Machine-learning estimates, not calculations

Q: What does surrogate r2SCAN+rVV10 give for monoclinic ZrTe₃(101̄)/tetragonal Hf₃Te₂(001)?
A: The W_sep is 0.3 J m⁻².

Task: estimate the surrogate r2SCAN+rVV10 result for tetragonal Nb₅Se₄(100)/orthorhombic Rh₂S₃(001) (remark: this method failed a lab check: work of separation).
Answer: W_sep 1.5 J m⁻²

Q: What does surrogate r2SCAN+rVV10 give for C2/m Ni3Sn4(001) on P63/mmc Mg(10-11)?
A: The W_sep is 1.8 J m⁻².

Task: estimate the surrogate r2SCAN+rVV10 result for Pm-3m YZn(100) on Pnnm Ti2Se(100).
Answer: W_sep 2.9 J m⁻²

Q: What does surrogate r2SCAN+rVV10 give for rhombohedral Ti₂O₃(0001)/hexagonal Ti₂InN(0001)?
A: The W_sep is 3.2 J m⁻².

Q: What does surrogate r2SCAN+rVV10 give for orthorhombic Au₂O₃(010)/tetragonal ZnSiAs₂(110)?
A: The W_sep is 3.1 J m⁻².

Task: estimate the surrogate r2SCAN+rVV10 result for cubic Ti₃AlC(100)/rhombohedral CuAlO₂(011̄2) (remark: this method failed a lab check: work of separation).
Answer: W_sep 2.1 J m⁻²

Task: estimate the surrogate r2SCAN+rVV10 result for tetragonal MnPt(101)/cubic Ca(110).
Answer: W_sep 2.2 J m⁻²

Q: What does surrogate r2SCAN+rVV10 give for monoclinic TaSb₂(101̄)/hexagonal Mo₂GaC(0001)?
A: The W_sep is 2.7 J m⁻².

Q: What does surrogate r2SCAN+rVV10 give for Fm-3m ScSe(100) on Fd-3m HfMo2(111)?
A: The W_sep is 2.3 J m⁻².

Task: estimate the surrogate r2SCAN+rVV10 result for P213 CoSi(110) on Fm-3m LiBr(110) (remark: this method failed a lab check: work of separation).
Answer: W_sep 0.3 J m⁻²

Task: estimate the surrogate r2SCAN+rVV10 result for Fm-3m ErAs(100) on F-43m SiGe(110) (remark: this method failed a lab check: work of separation).
Answer: W_sep 1.2 J m⁻²